Approximate values from a learned model for real and hypothetical materials:

When orthorhombic La₂InRh₄Sb₃ in Pmm2 is calculated with ML-r2SCAN meta-GGA, the G is 36 GPa.
We ran ML-r2SCAN meta-GGA on LiMnCoGe2 in P4/mmm and found that its G is 55 GPa.